Estimated by a model fitted to DFT

P6/mmm YCu5(10-10) on I41md NbAs(103) | surrogate r2SCAN+rVV10 | work of separation 2.46 J/m²
Pm-3m Pd3Sn(100) on Fm-3m AgCl(100) | surrogate r2SCAN+rVV10 (remark: this method failed a lab check: work of separation) | work of separation 1.53 J/m²
Tc(10-10) (P63/mmc)/YSi(111) (Cmcm) | surrogate r2SCAN+rVV10 | work of separation 3.37 J/m²
Ag(110) (Fm-3m)/CuS2(110) (Pa-3) | surrogate r2SCAN+rVV10 | work of separation 1.41 J/m²
CuS(0001) (P63/mmc)/TaO2(100) (P42/mnm) | surrogate r2SCAN+rVV10 | work of separation 0.56 J/m²
IrF3(10-14) (R-3c)/MgWO4(010) (P2/c) | surrogate r2SCAN+rVV10 | work of separation 1.72 J/m²
C2/m Hf2Te(001) on Fm-3m TiC(100) | surrogate r2SCAN+rVV10 | work of separation 1.39 J/m²
PaAs(100) (Fm-3m)/YCuS2(100) (Pnma) | surrogate r2SCAN+rVV10 (remark: this method failed a lab check: work of separation) | work of separation 1.14 J/m²
Ti(0001) (P63/mmc)/YbIn(110) (Pm-3m) | surrogate r2SCAN+rVV10 | work of separation 2.89 J/m²
CaSe(100) (Fm-3m)/FeSe2(101) (Pnnm) | surrogate r2SCAN+rVV10 | work of separation 0.69 J/m²
ZnAl2S4(100) (Fd-3m)/KCl(100) (Fm-3m) | surrogate r2SCAN+rVV10 | work of separation 0.21 J/m²
P63/mmc Cr2AlC(0001) on I41md TaAs(001) | surrogate r2SCAN+rVV10 | work of separation 5.33 J/m²
Mg2NF(001) (I41/amd)/BaS(100) (Fm-3m) | surrogate r2SCAN+rVV10 | work of separation 0.59 J/m²
HoHg(110) (Pm-3m)/YF3(010) (Pnma) | surrogate r2SCAN+rVV10 (remark: this method failed a lab check: work of separation) | work of separation 0.77 J/m²
Ag2F(10-10) (P-3m1)/YGa2(11-20) (P6/mmm) | surrogate r2SCAN+rVV10 | work of separation 2.44 J/m²
LiBr(100) (Fm-3m)/BaWO4(001) (I41/a) | surrogate r2SCAN+rVV10 | work of separation 0.74 J/m²
BaTiF6(01-12) (R-3m)/Cs2PbCl6(100) (Fm-3m) | surrogate r2SCAN+rVV10 | work of separation 0.17 J/m²
Hf(0001) (P63/mmc)/Ga2Te5(101) (I4/m) | surrogate r2SCAN+rVV10 (remark: this method failed a lab check: work of separation) | work of separation 2.85 J/m²
LaCd(111) (Pm-3m)/CrB4(001) (Pnnm) | surrogate r2SCAN+rVV10 | work of separation 3 J/m²
I41/amd HfSiO4(100) on Fm-3m ThO2(111) | surrogate r2SCAN+rVV10 | work of separation 1.28 J/m²
Bi(01-12) (R-3m)/SnWO4(010) (Pnna) | surrogate r2SCAN+rVV10 (remark: this method failed a lab check: work of separation) | work of separation 0.27 J/m²
CuAl(001) (C2/m)/NaInSe2(10-14) (R-3m) | surrogate r2SCAN+rVV10 (remark: this method failed a lab check: work of separation) | work of separation 1.06 J/m²
Al(111) (Fm-3m)/Ge(100) (Fd-3m) | surrogate r2SCAN+rVV10 (remark: this method failed a lab check: work of separation) | work of separation 1.57 J/m²
LuIr2(110) (Fd-3m)/InNbO4(010) (P2/c) | surrogate r2SCAN+rVV10 (remark: this method failed a lab check: work of separation) | work of separation 2.08 J/m²
C2/m NbTe2(10-1) on Fd-3m Ca2Ta2O7(100) | surrogate r2SCAN+rVV10 (remark: this method failed a lab check: work of separation) | work of separation 0.54 J/m²
Fm-3m Mg2Sn(110) on P213 RuSi(100) | surrogate r2SCAN+rVV10 | work of separation 2.03 J/m²
Pm-3n W(100) on Pm-3m MgAu(100) | surrogate r2SCAN+rVV10 | work of separation 3.44 J/m²
CoSi(100) (P213)/In4Te3(010) (Pnnm) | surrogate r2SCAN+rVV10 (remark: this method failed a lab check: work of separation) | work of separation 0.86 J/m²
LaPb3(110) (Pm-3m)/Co2Si(100) (Pnma) | surrogate r2SCAN+rVV10 | work of separation 2.68 J/m²
NbIr(100) (P4/mmm)/ZnCN2(110) (I-42d) | surrogate r2SCAN+rVV10 (remark: this method failed a lab check: work of separation) | work of separation 1.59 J/m²
Hf(0001) bonded to MnP-structured PdSi(011) | surrogate r2SCAN+rVV10 (remark: this method has passed no lab check, and failed one on pairs that react) | work of separation 3.72 J/m²
P21/m Ta2Se3(10-1) on P42/nmc HfO2(100) | surrogate r2SCAN+rVV10 (remark: this method failed a lab check: work of separation) | work of separation 0.85 J/m²